Estimated by a model fitted to DFT

Within ML-predicted r2SCAN+rVV10, a P63/mmc Co(10-10)/P63/mmc MoTe2(0001) stack (remark: this method failed a lab check: work of separation) is found to have a work of interfacial separation of 1.08 J/m².

Within ML-predicted r2SCAN+rVV10, a Cmcm YGe3(010)/P-6m2 NbN(10-10) stack is found to have a work of interfacial separation of 2.72 J/m².

a Fm-3m RbF(100)/Fm-3m Rb2O(111) stack was studied in ML-predicted r2SCAN+rVV10, where its work of interfacial separation equals 0.29 J/m².

a Fm-3m Au(100)/Pm-3m TbHg(110) stack was studied in ML-predicted r2SCAN+rVV10, where its work of interfacial separation equals 2.75 J/m².

Within ML-predicted r2SCAN+rVV10, an Im-3m W(110)/P63/mmc Cr2AlC(0001) stack is found to have a work of interfacial separation of 5.85 J/m².

Within ML-predicted r2SCAN+rVV10, a Cmcm Pd3S(111)/R-3m PdCoO2(01-12) stack is found to have a work of interfacial separation of 1.89 J/m².

Within ML-predicted r2SCAN+rVV10, I4/mmm VNi3(112) on P4/mmm MnPd(110) is found to have a work of interfacial separation of 3.9 J/m².

Within ML-predicted r2SCAN+rVV10, a P4/mmm NbIr(101)/Pnma IrGe(001) stack is found to have a work of interfacial separation of 3.42 J/m².